# Surrogate-model predictions for possibly hypothetical materials (not first-principles results)

* Y$_{4}$Fe$_{2}$In$_{5}$ (space group P2/m): ML-r²SCAN ν 0.276
* CaBaPd$_{5}$Ge$_{2}$ (space group P4/mmm): ML-r²SCAN ν 0.367
* Ca$_{3}$YGe$_{8}$ (space group R3m): ML-r²SCAN ν 0.248
* Ti$_{3}$Rh$_{2}$Ir (space group P4/mmm): ML-r²SCAN ν 0.347
* K$_{2}$CuGeSe$_{4}$ (space group I$\bar{4}$): ML-r²SCAN ν 0.335
* MnPdSb (space group F$\bar{4}$3m): ML-r²SCAN ν 0.370
* NdCu₂B₂ (space group Fddd): ML-r²SCAN ν 0.307
* CaAuSn (space group P$\bar{6}$2m): ML-r²SCAN ν 0.280
* Ba2V5Ni3Pt4Rh (space group P4/mmm): ML-r²SCAN ν 0.297
* MgZr$_{4}$N$_{5}$ (space group P3): ML-r²SCAN ν 0.222
* Ta$_{2}$InC (space group R$\bar{3}$m): ML-r²SCAN ν 0.286
* KZr$_{2}$SbSe$_{6}$ (space group P$\bar{3}$1m): ML-r²SCAN ν 0.252